Properties predicted by machine learning (not calculations).

Calculations on Sn2Ca5N6 (C2/m) with ML-HSE06 yield a predicted band gap of 2.4 eV.
With ML-r2SCAN+rVV10, we obtain for a neutral Cd vacancy in Ag2CdSnTe3S (Cm) (Cd-rich) a defect formation energy of 1.9 eV.